Output of a DFT surrogate.

formula & space group & functional & remark & predicted VBM–CBM gap [eV] \\
\hline
CaDyNiO4 & I4mm & ML-r2SCAN+U & 4f levels left out & 0.0 \\
Na2ZnSi6B4 & P1, No. 1 & ML-r2SCAN+rVV10 & - & 0.9 \\
CaSc2O4 & Pnma, No. 62 & ML-r2SCAN & - & 4.0 \\
SrAgAsO4 & Cmcm & ML-r2SCAN & - & 1.9 \\
Dy3Pd2Ir3 & Cmcm & ML-r2SCAN+rVV10 & 4f levels left out & 0.0 \\
Ba3OTe2 & C2/c & ML-r2SCAN+rVV10 & - & 2.3 \\
Rb2HfTe3O12 & R-3m & ML-r2SCAN & - & 2.5 \\
VRuBe4 & Pmmn, No. 59 & ML-r2SCAN & - & 0.0 \\